Within ML-r²SCAN, Sn2Al3RuLa3 (P-62m, no. 189) is found to have a modulus of rigidity of 40 GPa.
Within ML-r2SCAN+U, V4Mn3NdO12 (R-3, no. 148) is found to have a modulus of rigidity of 98 GPa.
Within ML-r²SCAN, TbSeO3I (Pnma, no. 62) is found to have a modulus of rigidity of 18 GPa.
Cu4PdCo3 (P4/mmm, no. 123) was studied in ML-r²SCAN, where its modulus of rigidity equals 65 GPa.